Estimates for ideal, clean interfaces

When Cu (100) [Fm$\bar{3}$m] grown on GaO$_{2}$H (100) [Pnma] is calculated with surrogate r2SCAN+rVV10 (remark: this method failed a lab check: work of separation), the work of separation (WoS) is 0.7 J m⁻².
When P2/c ZnWO4(010) on P-3m1 CaZn2P2(0001) is calculated with surrogate r2SCAN+rVV10, the work of separation (WoS) is 0.52 J m⁻².